formula; symmetry; system; theory; remark; valence band maximum below the vacuum level [eV]
zinc nitride fluoride(001); I41/amd; -; ML-r2SCAN+rVV10; -; 4.83
Sb3AsTe6(110); P21/m; -; ML-r2SCAN+D4; -; 4.76
PtCs4Te(010); Pmn21; -; ML-r2SCAN+rVV10; -; 2.68
ZnMnCa6S8(110); Pmc21; -; ML-r2SCAN; -; 4.70
praseodymium arsenate(100); I41/amd; -; ML-r2SCAN; 4f levels left out; 7.52
GdCuOTe; P4/nmm; (112) surface; ML-r2SCAN+D4; -; 3.90
Th3Ca2Na2N6(10-14); R-3m; -; ML-r2SCAN+rVV10; -; 2.81
Be2MgTe3(100); Cmc21; -; ML-r2SCAN+rVV10; -; 5.96
Hf2CsN3(001); I4/mmm; -; ML-r2SCAN+D4; -; 1.56
In2Cs4O5(010); Cmcm; -; ML-r2SCAN+rVV10; -; 2.84
SrSiTeO6(0001); P312; -; ML-PBEsol; -; 4.13
lithium oxide(10-11); P-3; -; ML-r2SCAN; -; 3.86
Ba4SrTiNb2O12; R-3m; (11-20) surface; ML-r2SCAN; -; 5.48
Au6TlCs3S5(10-10); P31m; -; ML-r2SCAN+rVV10; -; 4.44
barium thioaluminate(101); P2/m; -; ML-r2SCAN+rVV10; -; 6.12
InBe2NaS4(10-11); R32; -; ML-r2SCAN+rVV10; -; 5.84